PdMnSb [F-43m, #216] by ML-DFT (PBEsol) -> bulk resistivity at room temperature 13 micro-ohm cm